Machine-learning estimates, not calculations

ML-estimated HSE06 gives one Mg atom in place of a host C atom and In at a site normally held by Si side by side in 4H-SiC (P63mc) a fixed-charge binding energy (q = -3) of -1.23 eV.